Estimates for ideal, clean interfaces

* cubic TbHg(100)/cubic Laves phase MgCu2(100) interface: ML-estimated r2SCAN+rVV10 ideal work of separation (W_sep) 2.6 J/m2